These calculated values have been blurred a little, so none is exact

HfO2 (No. 29), (H_i–V_Hf) defect complex; approximate DFT-HSE06 (remark: the host may rearrange around v_Hf–H_i(+2); a lower state of v_Hf–H_i(+2) may be missing; the host may rearrange around v_Hf–H_i(+1)); charge-state transition level (+1/+2) referenced to the VBM: 0.15 eV
theta-Al2O3 (C2/m), Ga on Al's site next to interstitial H; approximate DFT-HSE06; charge-state transition level (-1/+1) referenced to the VBM: 4.1 eV